Approximate values from a learned model for materials that may not exist (not simulated directly):

ML-r2SCAN gives the (1 0 1) face of Be<sub>2</sub>AuZr<sub>2</sub> in I4/mmm a H<sub>2</sub>O adsorption energy (r2SCAN) of -1.06 eV.
ML-HSE06+SOC gives AlSb/MgSe on InAs0.8125P0.1875(001) (remark: this method failed a lab check) a conduction band lineup (MgSe measured from AlSb) of -0.32 eV.
ML-r2SCAN gives the interface between Ga<sub>3</sub>Hf and amorphous zirconia (remark: a learned potential made the glass; this method failed a lab check) an effective metal work function of 3.92 eV.
ML-HSE06 gives CdK<sub>2</sub>RbF<sub>5</sub> in Immm an estimated band-gap energy of 6.21 eV.
ML-r2SCAN gives Zr<sub>88</sub>Hf<sub>5</sub>Ta<sub>4</sub>P<sub>3</sub> glass (at.%) (remark: a learned potential made the glass) a ΔE<sub>f</sub> of 0.04 eV atom⁻¹.
ML-r2SCAN+rVV10 predicts that Zn<sub>2</sub>Sc<sub>3</sub>Y<sub>3</sub>Te<sub>2</sub> in P6<sub>3</sub>/mmc has a formation energy from the elements of -0.79 eV atom⁻¹.
ML-r2SCAN with HSE06 band edges gives a substitutional Ge dopant (Ge<sub>Si</sub>) in Si in Cmcm (remark: further charges may be stable) a (0/+) defect level above the top of the valence band of 0.01 eV.
ML-r2SCAN+rVV10 with HSE06 band edges predicts that the tetragonal zirconium silicon selenide (001)/tetragonal Ga<sub>2</sub>AsP(100) [zincblende (110)] interface (remark: this method failed a lab check) has an n-SBH of 1.26 eV.
ML-r2SCAN gives Sb at infinite dilution in Zn in I4<sub>1</sub>/amd a solution enthalpy referenced to the pure solute element of 0.92 eV.
ML-r2SCAN+rVV10 predicts that the (31-1) surface of BaCeBr6 in Cc has an ionisation energy of 7.29 eV.
ML-r2SCAN+rVV10 gives amorphous As<sub>4</sub>Te<sub>72</sub>Se<sub>24</sub> (at.%) (remark: a learned potential made the glass) a ΔE<sub>f</sub> of 0.11 eV atom⁻¹.
ML-r2SCAN+rVV10 with HSE06 band edges gives hafnium nitride (100)/ML α-In<sub>2</sub>Se<sub>3</sub> (tetrahedral indium down) (remark: this method failed a lab check) an n-SBH of 0.02 eV.